Estimated by a model fitted to DFT

ML-r2SCAN+rVV10 run on cubic copper(100)/orthorhombic strontium hydride (011) stack (remark: this method failed a lab check: work of separation) finished: work of interfacial separation = 1.49 J m-2
ML-r2SCAN+rVV10 run on Pm-3m LaZn(111) on Fd-3m NdMg2(111) finished: work of interfacial separation = 1.86 J m-2
ML-r2SCAN+rVV10 run on titanium disilicide (001) (Fddd)/indium monoselenide (0001) (P6₃/mmc) stack (remark: this method failed a lab check: work of separation) finished: work of interfacial separation = 0.55 J m-2
ML-r2SCAN+rVV10 run on cubic rubidium hexachlorotellurate (111)/cubic germanium(111) stack finished: work of interfacial separation = 0.47 J m-2
ML-r2SCAN+rVV10 run on hexagonal niobium disilicide (0001)/cubic scandium antimonide (100) stack finished: work of interfacial separation = 2.09 J m-2
ML-r2SCAN+rVV10 run on Pm-3m ScAl3(111) on Fm-3m Tl2PtCl6(111) (remark: this method failed a lab check: work of separation) finished: work of interfacial separation = 1.28 J m-2
ML-r2SCAN+rVV10 run on cubic sodium sulfide (111)/hexagonal yttrium fluorosulfide (0001) stack finished: work of interfacial separation = 0.98 J m-2
ML-r2SCAN+rVV10 run on hexagonal zinc oxide (0001)B/orthorhombic ruthenium diarsenide (001) stack finished: work of interfacial separation = 2.27 J m-2
ML-r2SCAN+rVV10 run on cubic silver oxide (100)/cubic cadmium telluride (100) stack finished: work of interfacial separation = 1.27 J m-2
ML-r2SCAN+rVV10 run on cubic Pd₁₆S₇(110)/cubic gold(111) stack finished: work of interfacial separation = 2.26 J m-2
ML-r2SCAN+rVV10 run on tetragonal TaRu(101)/rhombohedral gallium oxide (011̄2) stack (remark: this method failed a lab check: work of separation) finished: work of interfacial separation = 2.91 J m-2
ML-r2SCAN+rVV10 run on nickel monoaluminide (110)–ruthenium diboride-structured ruthenium diboride (110) interface (remark: this method has passed no lab check, and failed one on pairs that react) finished: work of separation (WoS) = 3.49 J m-2